Surrogate-model predictions

Crystal & Symmetry & Case & Method & Remark & Result \\
\hline
beta-Ga2O3 & C2/m & Cd on Ga's site next to Na on Ga's site & ML-predicted HSE06 & shallow levels aren't counted & transition level below conduction band (-1/-2) 2.52 eV \\
wurtzite AlN & P63mc & Ga on Al's site next to Ta on Al's site & ML-estimated HSE06 & shallow levels aren't counted & transition level below conduction band (0/-1) 0.23 eV \\
4H-SiC & P63mc & As on Si's site next to Ba on C's site & ML-predicted HSE06 & shallow levels aren't counted & transition level below conduction band (+2/+1) 2.48 eV \\
β-Si3N4 & P63/m & B on Si's site next to S on N's site & ML-estimated HSE06 & shallow levels aren't counted & transition level below conduction band (+1/0) 5.65 eV \\
Ge & - & zinc–zinc defect pair (Zn$_{\mathrm{Ge}}$–Zn$_{\mathrm{Ge}}$) & surrogate HSE06 & shallow levels aren't counted & transition level below conduction band (-3/-4) 0.05 eV \\
GaN & - & vacancy–lithium defect pair (V$_{\mathrm{Ga}}$–Li$_{\mathrm{Ga}}$) & surrogate HSE06 & shallow levels aren't counted & transition level below conduction band (0/-1) 1.93 eV \\
ZnGaInO$_4$ & P2/m & chromium–silicon defect pair (Cr$_{\mathrm{i}}$–Si$_{\mathrm{O}}$), ordered alloy & estimated HSE06 & shallow levels aren't counted & transition level below conduction band (+2/+1) 1.33 eV \\
alpha-Al$_2$O$_3$ & R-3c & molybdenum–boron defect pair (Mo$_{\mathrm{Al}}$–B$_{\mathrm{Al}}$) & ML-predicted HSE06 & shallow levels aren't counted & transition level below conduction band (+1/0) 3.67 eV \\
m-HfO$_2$ & - & sulfur–copper defect pair (S$_{\mathrm{O}}$–Cu$_{\mathrm{Hf}}$) & estimated HSE06 & shallow levels aren't counted & transition level below conduction band (-1/-2) 2.65 eV \\
2H-WS$_2$ & - & hafnium–hafnium defect pair (Hf$_{\mathrm{W}}$–Hf$_{\mathrm{W}}$) & ML-estimated HSE06 & shallow levels aren't counted & transition level below conduction band (-2/-3) 0.22 eV \\
monoclinic ZrO2 & P21/c & Ba on Zr's site next to La on Zr's site & ML-estimated HSE06 & shallow levels aren't counted & transition level below conduction band (+1/0) 4.71 eV \\
Si & - & chlorine–boron defect pair (Cl$_{\mathrm{Si}}$–B$_{\mathrm{Si}}$) & ML-HSE06 & shallow levels aren't counted & transition level below conduction band (+2/+1) 0.53 eV \\
cubic Y$_2$O$_3$ & - & beryllium–aluminum defect pair (Be$_{\mathrm{i}}$–Al$_{\mathrm{Y}}$) & ML-predicted HSE06 & shallow levels aren't counted & transition level below conduction band (0/-1) 0.35 eV \\
α-quartz SiO$_2$ & - & fluorine–barium defect pair (F$_{\mathrm{O}}$–Ba$_{\mathrm{Si}}$) & ML-predicted HSE06 & shallow levels aren't counted & transition level below conduction band (0/-1) 5.49 eV \\
ZnO & - & nitrogen–lithium defect pair (N$_{\mathrm{i}}$–Li$_{\mathrm{i}}$) & ML-predicted HSE06 & shallow levels aren't counted & transition level below conduction band (+1/0) 1.49 eV \\
CaF2 & Fm-3m & Mo on Ca's site next to O on F's site & estimated HSE06 & shallow levels aren't counted & transition level below conduction band (-1/-2) 0.67 eV \\